ML-DFT-r2SCAN gives Al2IrGa (space group Pmmm) an avg. Im ε_inter for λ from 800 to 2500 nm of 17.5.
ML-DFT-r2SCAN predicts that Cs8LiZn10AsS16 (space group P2, monoclinic) has an atomisation energy per atom of 3.08 eV/atom.
ML-DFT-r2SCAN gives ScZr3Ru4 (space group R-3m, rhombohedral) a solar absorptivity of the opaque material of 45.8 %.
ML-r2SCAN+rVV10 gives P2Se2S (space group R-3m, rhombohedral) a TD of 313 K.
ML-r2SCAN+rVV10 gives AlOI (space group P4/nmm, tetragonal) an E of 57 GPa.
ML-DFT-r2SCAN predicts that Y4Zr6Zn3Co6Pt6 (space group P4/mbm, tetragonal) has an absorptive part of the interband relative permittivity at 5 eV of 9.3.
ML-DFT-r2SCAN gives Ba4AuZn3 (space group Pmm2, orthorhombic) a spin-orbit-corrected cohesive energy E_coh of 2.36 eV/atom.
ML-DFT-r2SCAN predicts that CsMg2P5O15 (space group Pc) has an energy separation ΔE to the next valence band of 0.001 eV.